Surrogate-model predictions

When Mg on Hf's site next to interstitial O in monoclinic HfO2 in P21/c is calculated with ML-HSE06, the Eb for Mg_Hf⁰ + O_i⁺ ⇌ (Mg_Hf–O_i)⁺ (> 0 is attractive) is 1.33 eV.

We ran ML-predicted r²SCAN on migration of the Fe_Si–V_Si pair in silicon carbide in #216 (3C, +2 charge state) and found that its migration barrier is 6.07 eV.